Estimated by a model fitted to DFT

- Ama2 Sr2GeSe4(010) on Pbcn Rh2O3(010): surrogate r2SCAN+rVV10 interfacial work of separation 1.15 J/m2
- film of ScGe(010) on PtSi(100): surrogate r2SCAN+rVV10 interfacial work of separation 2.67 J/m2
- film of NbTe₄(110) on TaAs(103): surrogate r2SCAN+rVV10 interfacial work of separation 0.64 J/m2
- I41md NbAs(103) on Pm-3m MgPd(111): surrogate r2SCAN+rVV10 interfacial work of separation 2.16 J/m2
- film of AuSn₄(010) on MgO(100): surrogate r2SCAN+rVV10 (remark: this method failed a lab check: work of separation) interfacial work of separation 0.39 J/m2
- film of Ta₂B(001) on BiOCl(001): surrogate r2SCAN+rVV10 (remark: this method failed a lab check: work of separation) interfacial work of separation 0.92 J/m2
- film of HfMo₂(100) on SrSb₂O₆(101̄2): surrogate r2SCAN+rVV10 (remark: this method failed a lab check: work of separation) interfacial work of separation 3.97 J/m2
- film of cubic La(100) on AlTi₄N₃(0001): surrogate r2SCAN+rVV10 interfacial work of separation 2.64 J/m2